GaSi3PS6 (space group R3m, #160)
functional: ML-HSEsol
energy of formation: -0.60 eV/atom

junction between gallium arsenide and InxGa1−xAs (x = 0.625) (substrate: In0.9375Ga0.0625As(001))
functional: ML-HSE06 with spin–orbit coupling
remark: this method failed a lab check
electron barrier from the first layer into the second: -0.19 eV

intermetallic Ti3NbZn2 (space group P4/mmm, #123)
functional: ML-r²SCAN
shear modulus: 43.4 GPa

LaAsTe(101) contacted by cobalt distannide (110)
functional: ML-r²SCAN+rVV10 with HSE06 band edges
remark: this method failed a lab check
electron barrier: 0.19 eV

CaV2O6 (space group C2/m), Pt on V's site, in the growth that favours it most
functional: ML-r²SCAN with HSE06 band edges
remark: further charges may be stable
formation energy with Fermi level in mid gap: 2.90 eV

Ta4La7Na4BO24 (space group P-1, #2), (10-1) surface
functional: ML-r²SCAN+rVV10
ionization energy: 5.24 eV

VPt/c-BN(001) Schottky contact
functional: ML-r²SCAN with HSE06 band edges
remark: this method failed a lab check
electron barrier: 3.34 eV

MgB4O7 (space group Pmn21), (001) surface
functional: ML-r²SCAN
ionization energy: 7.37 eV

AlSbO4 (space group Cmmm, #65), (130) surface
functional: ML-r²SCAN
ionization energy: 7.45 eV

gallium tantalum oxide GaTaO4 (space group C2/m, #12), Ta vacancy
functional: ML-r²SCAN with HSE06 band edges
remark: further charges may be stable
transition level above valence band (0/-1): 2.01 eV

InAs0.8125P0.1875/In0.6875Ga0.3125As on GaSb(001)
functional: ML-HSE06 with spin–orbit coupling
remark: this method failed a lab check
electron barrier from the first layer into the second: -0.08 eV

Al2(CN2)3 (space group R-3c), Ti on Al's site
functional: ML-r²SCAN with HSE06 band edges
remark: further charges may be stable
transition level above valence band (+1/0): 2.18 eV

cerium hafnium selenide Ce2HfSe5 (space group Pnma, #62), Nb at the Hf position, growth conditions giving the lowest defect formation energy
functional: ML-r²SCAN with HSE06 band edges
remark: further charges may be stable
formation energy with Fermi level in mid gap: 0.68 eV

mercury vanadium arsenide HgVAs2 (space group I-42d, #122), neutral vanadium vacancy, V-rich limit
functional: ML-r²SCAN+rVV10
defect formation energy: 2.09 eV

GaMgFr3At11 (space group P-1, #2)
functional: ML-r²SCAN+rVV10
remark: without LO-TO splitting
top optical phonon: 218 cm-1

Rb7O2I3 (space group Cmmm, #65)
functional: ML-r²SCAN+rVV10
mean electron mass: 0.37 m_e